Estimates for ideal, clean interfaces

P6/mmm LaCu2(0001) on F-43m ZnS(110) | ML-r2SCAN+rVV10 (remark: this method failed a lab check: work of separation) | work of interfacial separation 1.25 J m⁻²